Approximate values from a learned model for possibly hypothetical materials.

| formula | space group | case | method | remark | result |
|---|---|---|---|---|---|
| lanthanum indate (100) covered by nickel monoaluminide (110) | - | - | ML-r²SCAN+rVV10 with HSE06 band edges | - | electron barrier 1.23 eV |
| KTlBrF6 | Cmmm | - | ML-r²SCAN | - | estimated band gap 1.55 eV |
| Sn<sub>6</sub>Nb<sub>11</sub>GeC | I-4m2 | - | ML-r²SCAN | - | plasma frequency 2.34 eV |
| MgHgSeS | P3m1 | Mg vacancy, in the growth that favours it most | ML-r²SCAN with HSE06 band edges | further charges may be stable | formation energy with Fermi level in mid gap 1.57 eV |
| β-AlGaO3/β-AlIn0.5Ga0.5O3 on β-Al0.25Ga1.75O3(001) | - | - | an ML model of a dielectric-dependent hybrid + SOC | this method failed a lab check | hole barrier from the first layer into the second -0.22 eV |
| MnZn<sub>2</sub>F<sub>6</sub> | I4/m | - | ML-HSE | - | estimated band gap 4.50 eV |
| Pm-3m ScRh<sub>3</sub>(111) on Fdd2 Y<sub>3</sub>Ge<sub>5</sub>(011) | - | - | ML-r²SCAN+rVV10 | this method failed a lab check | work of separation 3.47 J/m² |
| CrAl<sub>7</sub>Sb<sub>4</sub>O<sub>18</sub> | P-1 | - | ML-r²SCAN | without LO-TO splitting | top optical phonon 892 cm⁻¹ |
| BiTaO<sub>4</sub> (bismuth tantalate) | P2/c | - | ML-r²SCAN | - | mean linear thermal expansion at 300 K 5.7 ppm/K |
| Ga<sub>3</sub>Co | P4<sub>2</sub>/mnm | - | ML-r²SCAN | - | mean linear thermal expansion at 300 K 10.7 ppm/K |
| In<sub>2</sub>Bi<sub>4</sub>O<sub>9</sub> | P-3c1 | O<sub>In</sub> center, at the chemical potential limit most favorable to the defect | ML-r²SCAN+rVV10 with HSE06 band edges | further charges may be stable | formation energy with Fermi level in mid gap 1.09 eV |
| amorphous B47Ca47Al6 oxynitride with 44% N | - | - | ML-r²SCAN | a learned potential made the glass | static dielectric constant 10.4 |